Estimated by a model fitted to DFT

| formula | symmetry | case | theory | result |
|---|---|---|---|---|
| zinc-blende SiGe | F-43m | Fe_i-H_i complex, an ordered alloy | surrogate HSE06 | binding energy (positive if they attract) (Fermi level at the conduction band's bottom) 0.42 eV |
| β-Si3N4 | - | Hf at a site normally held by Si next to an extra Cr atom between lattice sites | surrogate HSE06 | reaction energy gain for Hf_Si(0) + Cr_i(0) → Hf_Si–Cr_i(0) 0.84 eV |
| anatase (TiO2) | - | F on O's site next to interstitial O | ML-HSE06 | fixed-charge binding energy for F_O(+1) + O_i(+2) → F_O–O_i(+3) -0.05 eV |
| 2H-WS2 | P63/mmc | complex of one O atom in place of a host S atom and a single Mn interstitial at nearest-neighbour separation | estimated HSE06 | binding energy (positive if they attract) (between neutral defects) 0.1 eV |
| wurtzite AlN | - | Sn_Al substitutional defect directly beside interstitial H | ML-predicted HSE06 | pair binding energy for a Fermi level at the conduction band's bottom -0.09 eV |
| monoclinic HfO2 | P21/c | Br_O-Zr_Hf pair | ML-predicted HSE06 | reaction energy gain for Br_O(0) + Zr_Hf(0) → Br_O–Zr_Hf(0) 0.32 eV |
| crystalline InGaZnO4, with Ga and Zn ordered in rows | - | Al on Ga's site next to interstitial Cr | surrogate HSE06 | pair binding energy at total charge +1 0.07 eV |
| HfZrO4 | Pc | nearest-neighbour pair of substitutional Na on the Zr site and Ti substituting for Hf, an ordered alloy | ML-estimated HSE06 | energy lowering upon pairing, Na_Zr(+1) + Ti_Hf(0) → Na_Zr–Ti_Hf(+1) 0.51 eV |
| hexagonal GaN | - | complex of substitutional silicon on the nitrogen sublattice and a Li_i interstitial | surrogate HSE06 | binding energy of the neutral pair 2.51 eV |
| hexagonal La2O3 | P-3m1 | Ni_La substitutional defect directly beside Si substituting for La | ML-estimated HSE06 | binding energy for Ni_La(-3) + Si_La(-1) → Ni_La–Si_La(-4) 0.46 eV |
| 4H-SiC | - | P on Si's site next to a vacancy of C | ML-HSE06 | binding energy evaluated at mid-gap 0.88 eV |
| zinc-blende InP | - | V_In defect and an extra Cl atom between lattice sites side by side | ML-estimated HSE06 | charge-conserving binding energy for v_In(-2) + Cl_i(0) → v_In–Cl_i(-2) 2.05 eV |